Estimates for ideal, clean interfaces

hexagonal Pd2Si(10-10)/cubic Pt(111) junction
functional: surrogate r²SCAN+rVV10
work of interfacial separation: 3.9 J/m2

Ba(110) on a Mg-ended aluminium diboride-type MgB2(0001) substrate
functional: surrogate r²SCAN+rVV10
remark: this method has passed no lab check, and failed one on pairs that react
work of separation (WoS): 1.07 J/m2

monoclinic CuAl(10-1)/trigonal TiSe2(0001) junction
functional: surrogate r²SCAN+rVV10
work of interfacial separation: 0.93 J/m2

cubic LaRh2(110)/trigonal SiO2(10-10) junction
functional: surrogate r²SCAN+rVV10
remark: this method failed a lab check: work of separation
work of interfacial separation: 2.82 J/m2

P6222 TaGe2(0001) on Pm-3m MgPd(111)
functional: surrogate r²SCAN+rVV10
work of interfacial separation: 2.84 J/m2

HfO2(010) [Pbca]/orthorhombic GdAlO3(100) junction
functional: surrogate r²SCAN+rVV10
work of interfacial separation: 2.98 J/m2

Pa-3 PdSb2(110) on Fm-3m Na2O(110)
functional: surrogate r²SCAN+rVV10
remark: this method failed a lab check: work of separation
work of interfacial separation: 0.97 J/m2

orthorhombic ScSi(001)/cubic ScRh3(100) junction
functional: surrogate r²SCAN+rVV10
work of interfacial separation: 4.74 J/m2